Approximate values from a learned model for possibly hypothetical materials (not calculations):

ML-r²SCAN run on amorphous SiO2/HfO2 with an oxide layer of 75% Ba and 25% Li (remark: a learned potential made the glass; this method failed a lab check; the HfO2 is largely crystalline) finished: ΔVth = -1.304 V
ML-r²SCAN run on amorphous SiO₂/HfO₂ stack with an oxide layer whose cations are 75% terbium and 25% actinium (remark: a learned potential made the glass; this method failed a lab check; the HfO2 is largely crystalline) finished: ΔVth = -0.466 V